Within ML-r2SCAN+rVV10, amorphous Si-Hf-La-O (cation ratio Si:Hf:La = 43:32:25) (remark: a learned potential made the glass) is found to have a formation energy E_f of -3.43 eV/atom.

Within ML-r2SCAN+rVV10, MgCd2Te2Se in Cmc21 (at 300 K) is found to have a monoisotopic lattice thermal conductivity of 3.07 W/m-K.

The (2 1 0) surface plane of CdBeGe2P4 in I-4 was studied in ML-r²SCAN, where its E_surf equals 0.83 J/m².

amorphous Hf-Si-Al-O (cation ratio Hf:Si:Al = 45:35:20) was studied in ML-r2SCAN+rVV10 (remark: a learned potential made the glass), where its mass density ρ_m equals 5.72 g/cm³.